Rough figures, taken from calculations and perturbed at random

We ran approximate DFT-HSE06 on Mg on Hf's site next to Ta on Hf's site in monoclinic HfO2 (P21/c) and found that its binding energy of the complex for neutral defects (isolated defects minus complex) is 3.86 eV.

When a vacancy–zinc defect pair (v<sub>Al</sub>–Zn<sub>Al</sub>) in α-Al<sub>2</sub>O<sub>3</sub> is calculated with approximate DFT-HSE06 (remark: Zn_Al–v_Al(0) can rearrange into a lower defect; Zn_Al–v_Al can rearrange into a lower defect; the host may rearrange around v_Al(+1); v_Al can rearrange into a lower defect), the binding energy of the complex for Zn<sub>Al</sub><sup>-1</sup> + v<sub>Al</sub><sup>+1</sup> → (Zn<sub>Al</sub>–v<sub>Al</sub>)<sup>0</sup> (isolated defects minus complex) is 1.02 eV.

When a tin–sulfur defect pair (Sn<sub>Ga</sub>–S<sub>O</sub>) in monoclinic Ga<sub>2</sub>O<sub>3</sub> is calculated with approximate DFT-HSE06, the binding energy of the complex for n-type limit, E<sub>F</sub> = E<sub>c</sub> (isolated defects minus complex) is -0.2 eV.

When B on Si's site next to interstitial C in 4H-SiC (P63mc) is calculated with approximate DFT-HSE06, the binding energy of the complex for B<sub>Si</sub><sup>-1</sup> + C<sub>i</sub><sup>+2</sup> → (B<sub>Si</sub>–C<sub>i</sub>)<sup>+1</sup> (isolated defects minus complex) is 4.29 eV.